Surrogate-model predictions

Crystal  Method  Ideal work of separation [J m⁻²]
InGaZnO4(11-20) (R3m) deposited on CaI2(0001) (P-3m1)  surrogate r2SCAN+rVV10  0.34